# ML estimates for known or invented materials

## orthorhombic Sc2AsSi2 in Cmmm, (021) surface
ML-DFT-r2SCAN results
surface energy γ: 0.88 J/m^2

## monoclinic GaAl3N4 in Pm, V(N)^{×} center, N-rich
ML-DFT-r2SCAN results
defect formation enthalpy ΔHf: 5.51 eV